LaAlO3(10−10) (rhombohedral perovskite structure)–Sn(100) interface
functional: ML-r²SCAN+rVV10 with HSE06 band edges
Schottky barrier Φn: 1.58 eV